A fitted model's guesses (not first-principles results):

Calculations on the (010) surface of Na5PS5 [Pbcm] (from the bulk band edges) with ML-HSE06 yield a VBM depth below vacuum of 4.78 eV.
With ML-r2SCAN+U, we obtain for the (102) surface of Cs2NiF5 [P4/mmm] (from the bulk band edges) a VBM depth below vacuum of 6.53 eV.